ML-r2SCAN+rVV10 with HSE06 band edges predicts that ZrPtGe(101) [Pnma]/ZnS(110) [F-43m] (remark: this method failed a lab check) has an electron barrier of 1.2 eV.